Surrogate-model predictions for known or invented materials (not first-principles results)

formula, space group, theory, total infrared intensity [km/mol]
Ag6 Br7 Ca1 Cl5 Rb4, I4/m, ML-r²SCAN+rVV10 and r²SCAN, 1956
K1 O8 Tm1 W2, C2/c, ML-r²SCAN and HSE06, 10682
RhBr3, C2/m, ML-r²SCAN+rVV10 and r²SCAN, 133
Li1 Nb3 S10 Se2 Si1, P6_3/mmc, ML-r2SCAN meta-GGA, 3167
C5H13NO, Cc, ML-r2SCAN meta-GGA, 4277
Ba1 H4 K2, I4/mmm, ML-r2SCAN meta-GGA, 11621
B2 Er1 N4 Nd1, R32, ML-r2SCAN meta-GGA, 10704
Cd2Sc2O5, P-1, ML-r2SCAN meta-GGA, 8004
Ba6 F9 Ga1 O3, P4_2/nmc, ML-r2SCAN meta-GGA, 6399
O9 Ra3 W2, R-3c, ML-r2SCAN meta-GGA, 10131
Li2 Se3 Si1, Cmc2_1, ML-r²SCAN+rVV10 and r²SCAN, 1969
Fe2 Ge1 O8 P1 Zn1, C2, ML-r²SCAN+U and HSE06, 9498